A fitted model's guesses (not calculations).

Q: What does ML-HSE06 on a learned potential's paths give for migration of the C vacancy in C9H10AsNO4 (space group No. 2) (ion charge: 2, path: the easiest)?
A: The migration energy is 1.0 eV.

Q: What does ML-r²SCAN on a learned potential's paths give for O migration by the vacancy mechanism in CrO2 (space group Pmmn) (path: the easiest)?
A: The migration energy is 0.9 eV.

Q: What does ML-HSE06 on a learned potential's paths give for migration of the Se vacancy in GaHSe2 (space group No. 9) (ion charge: -2, path: the easiest)?
A: The migration energy is 1.0 eV.

Task: estimate the ML-HSE06 on a learned potential's paths result for S migration by the vacancy mechanism in CaS (space group Fm-3m) (charge: -2, path: the easiest).
Answer: migration energy 2.0 eV

Task: estimate the ML-r²SCAN on a learned potential's paths result for Au interstitial migration in AlAu2Sc (space group No. 63) (path: the easiest).
Answer: migration energy 0.4 eV

Task: estimate the ML-HSE06 on a learned potential's paths result for Zr interstitial migration in Al2O5Zr (space group No. 59) (ion charge: 2, path: the easiest).
Answer: migration energy 2.0 eV

Q: What does ML-HSE06 on a learned potential's paths give for Mg interstitial migration in MgTe8Zn7 (space group No. 216) (ion charge: 2, path: the easiest)?
A: The migration energy is 0.6 eV.

Q: What does ML-r²SCAN on a learned potential's paths give for migration of the Ti vacancy in Ac2Al2BaO9Ti (space group No. 156) (ion charge: 2, path: the easiest)?
A: The migration energy is 3.7 eV.

Q: What does ML-HSE06 on a learned potential's paths give for Ag interstitial migration in chalcopyrite AgAlTe2 (ion charge: 1, path: the easiest)?
A: The migration energy is 0.1 eV.

Q: What does ML-HSE06 on a learned potential's paths give for migration of the Li vacancy in Cu3LiO2 (space group No. 72) (ion charge: 3, path: the easiest)?
A: The migration energy is 0.6 eV.

Q: What does ML-r²SCAN on a learned potential's paths give for migration of the Ca vacancy in CaHfO3 (space group No. 148) (ion charge: 2, path: the easiest)?
A: The migration energy is 1.4 eV.

Task: estimate the ML-HSE06 on a learned potential's paths result for migration of the Ge vacancy in Ge2O7V2 (space group No. 12) (ion charge: 2, path: the easiest).
Answer: migration energy 1.5 eV

Q: What does ML-r²SCAN on a learned potential's paths give for La migration by the interstitial mechanism in Sr4La5MoO12 (space group R32) (charge: 2, path: the easiest)?
A: The migration energy is 1.4 eV.

Q: What does ML-r²SCAN on a learned potential's paths give for migration of the Cu vacancy in chalcopyrite AlCuTe2 (ion charge: 1, path: the easiest)?
A: The migration energy is 0.8 eV.

Q: What does ML-r²SCAN on a learned potential's paths give for Ta migration by the vacancy mechanism in Ta4SiB5 (space group Cmcm) (path: the easiest)?
A: The migration energy is 4.0 eV.

Task: estimate the ML-HSE06 on a learned potential's paths result for migration of the Ba vacancy in Ba2O21Se2Ta6 (space group No. 12) (ion charge: 2, path: the easiest).
Answer: migration energy 2.6 eV

Task: estimate the ML-r²SCAN on a learned potential's paths result for migration of the Ge vacancy in GeHf2Si3 (space group No. 20) (path: the easiest).
Answer: migration energy 0.7 eV

Q: What does ML-r²SCAN on a learned potential's paths give for Ag interstitial migration in Ag2BiInSe8Zn4 (space group No. 121) (ion charge: 1, path: the easiest)?
A: The migration energy is 0.2 eV.

Task: estimate the ML-HSE06 on a learned potential's paths result for Hg migration by the interstitial mechanism in HgP4 (space group P21/c) (charge: 2, path: the easiest).
Answer: migration energy 0.4 eV

Q: What does ML-r²SCAN+rVV10 on a learned potential's paths give for migration of the Ni vacancy in GeNi7P2Sb2 (space group No. 139) (ion charge: 2, path: the easiest)?
A: The migration energy is 1.1 eV.

Task: estimate the ML-r²SCAN on a learned potential's paths result for B migration by the vacancy mechanism in Nb10Si3B3 (space group Fmm2) (path: the easiest).
Answer: migration energy 2.8 eV

Task: estimate the ML-r²SCAN+rVV10 on a learned potential's paths result for migration of the As vacancy in As8Po3Te3 (space group No. 166) (path: the easiest).
Answer: migration energy 0.9 eV

Task: estimate the ML-HSE06 on a learned potential's paths result for migration of the O vacancy in Bi2NiO4 (space group No. 130) (ion charge: -2, path: the easiest).
Answer: migration energy 0.5 eV

Task: estimate the ML-HSE06 on a learned potential's paths result for Bi interstitial migration in Ba2Bi3Cs3Sr (space group No. 38) (path: the easiest).
Answer: migration energy 0.5 eV